Estimated by a model fitted to DFT

We ran ML-predicted HSE06 on Ga substituting for As paired with Sr substituting for Ga in cubic GaAs (remark: shallow levels aren't counted) and found that its ε(+1/0) − E_V is 0.27 eV.

We ran ML-predicted HSE06 on the 1NN complex of substitutional La on the W site with one Nb atom in place of a host W atom in 2H-WSe2 (remark: shallow levels aren't counted) and found that its 0/-1 charge-state transition energy above the VBM is 0.54 eV.